Calculated results with some random noise added

compound, space group, system, method, remark, result
monoclinic HfO2, -, La on the Hf site next to Mg on the Hf site, approximate HSE06, the host may rearrange around La_Hf–Mg_Hf(-1), transition level above valence band (-1/-3) 2.23 eV
4H-SiC, -, Sc on the Si site next to a vacant Si site, approximate HSE06, Sc_Si–v_Si(-2) can rearrange into a lower defect; Sc_Si–v_Si can rearrange into a lower defect; v_Si can rearrange into a lower defect, binding energy (positive if they attract) (Sc_Si(-1) + v_Si(-1) → Sc_Si–v_Si(-2)) -0.82 eV
beta-Ga2O3, C2/m, In on Ga's site next to Sn on Ga's site, approximate HSE06, -, binding energy (positive if they attract) (Fermi level at mid-gap) -0.42 eV
GaAs, F-43m, "vanadium migration by the interstitial mechanism, zinc-blende, charge +2, unpaired electrons: 3", approximate r2SCAN, -, migration barrier (in all three dimensions) 1.28 eV
θ-Al2O3, -, Hf on the Al site next to Mg on the Al site, approximate HSE06, -, binding energy (positive if they attract) (Hf_Al(+1) + Mg_Al(0) → Hf_Al–Mg_Al(+1)) 0.71 eV